Within ML-r²SCAN+rVV10, a-In21Te79 (remark: a learned potential made the glass) is found to have a mass density of 5.77 g/cm3.

Fe83B13Ta4 metallic glass was studied in ML-r2SCAN (remark: a learned potential made the glass), where its mass density equals 8.08 g/cm3.

Zr68Co14Al15P3 metallic glass was studied in ML-r2SCAN (remark: a learned potential made the glass), where its mass density equals 6.29 g/cm3.

Within ML-r2SCAN, amorphous Ni50Cu12Si24P14 (remark: a learned potential made the glass) is found to have a mass density of 6.83 g/cm3.

Within ML-r²SCAN+rVV10, a-Ga11Ge8S72Te9 (remark: a learned potential made the glass) is found to have a mass density of 2.96 g/cm3.

Within ML-r2SCAN, amorphous Fe81Zr19 (remark: a learned potential made the glass) is found to have a mass density of 7.46 g/cm3.

amorphous 77.3ZnO-10.5In2O3-12.2MgO (mol%) was studied in ML-r²SCAN+rVV10 (remark: a learned potential made the glass), where its mass density equals 5.62 g/cm3.

Within ML-r2SCAN, amorphous Ga71P13Y13Ni3 (remark: a learned potential made the glass) is found to have a mass density of 5.71 g/cm3.

Within ML-r²SCAN+rVV10, amorphous Lu73Hf17Zr10 oxynitride with 22% N (remark: a learned potential made the glass) is found to have a mass density of 9.12 g/cm3.

a-Nb31Ga16Se53 was studied in ML-r²SCAN+rVV10 (remark: a learned potential made the glass), where its mass density equals 5.51 g/cm3.

a-Hf0.76In0.24O0.77N0.74 was studied in ML-r²SCAN+rVV10 (remark: a learned potential made the glass), where its mass density equals 9.36 g/cm3.

Within ML-r²SCAN+rVV10, amorphous 20.5La2O3-41TiO2-38.6ZrO2 (mol%) (remark: a learned potential made the glass) is found to have a mass density of 5.31 g/cm3.

Within ML-r2SCAN, Zr77Ta10P13 metallic glass (remark: a learned potential made the glass) is found to have a mass density of 7.20 g/cm3.

Within ML-r²SCAN+rVV10, amorphous Ti53La33Nb14 oxide (remark: a learned potential made the glass) is found to have a mass density of 4.98 g/cm3.

amorphous 96.4HfO2-3.6B2O3 (mol%) was studied in ML-r²SCAN+rVV10 (remark: a learned potential made the glass), where its mass density equals 9.16 g/cm3.

a-Si0.66La0.25Al0.09O1.447N0.255 was studied in ML-r²SCAN+rVV10 (remark: a learned potential made the glass), where its mass density equals 3.72 g/cm3.

Within ML-r²SCAN+rVV10, a-Si0.71Zn0.29O1.002N0.472 (remark: a learned potential made the glass) is found to have a mass density of 3.19 g/cm3.

Within ML-r²SCAN+rVV10, amorphous Al62Zr20Ga9La9 oxide (remark: a learned potential made the glass) is found to have a mass density of 4.23 g/cm3.

Within ML-r²SCAN+rVV10, amorphous 40.8P2O5-59.2SiO2 (mol%) (remark: a learned potential made the glass) is found to have a mass density of 2.43 g/cm3.

Within ML-r²SCAN+rVV10, amorphous Hf82Zr10Si8 oxynitride with 6% N (remark: a learned potential made the glass) is found to have a mass density of 8.65 g/cm3.

Within ML-r²SCAN+rVV10, amorphous 73SiO2-27ZrO2 (mol%) (remark: a learned potential made the glass) is found to have a mass density of 2.95 g/cm3.

Within ML-r²SCAN+rVV10, amorphous 64TiO2-14.3P2O5-21.7SnO2 (mol%) (remark: a learned potential made the glass) is found to have a mass density of 3.90 g/cm3.

Within ML-r²SCAN+rVV10, amorphous In53Sn35Al12 oxide (remark: a learned potential made the glass) is found to have a mass density of 6.44 g/cm3.

amorphous Ta96Ba4 oxide was studied in ML-r²SCAN+rVV10 (remark: a learned potential made the glass), where its mass density equals 7.44 g/cm3.